Wherever a method is named below, the value is a machine-learned estimate of what it would give, not a calculation or measurement. Some random noise has been added.

The entry for arsenic replacing tellurium next to cobalt replacing cadmium in cubic CdTe records the ML-predicted HSE06 binding energy (positive if they attract) (between neutral defects) as 1.3 eV.
The ML-predicted HSE06 functional places the binding energy (positive if they attract) (between neutral defects) for the C-Pd pair (C<sub>Y</sub>–Pd<sub>Y</sub>) in C-type yttrium oxide at 2.7 eV.
The short answer is that the ML-predicted HSE06 pair binding energy (neutral defects, isolated defects minus complex) for Ca at the Ga position complexed with an interstitial Ta atom in monoclinic InGaZnO₄ (P2/m, monoclinic, ordered alloy phase) is 3.94 eV.
Question: For the (Mg_{Sn} + Scᵢ) complex in rutile tin dioxide (P4₂/mnm), what is the association energy for neutral defects (positive = bound) in ML-predicted HSE06? Answer: 5.6 eV.
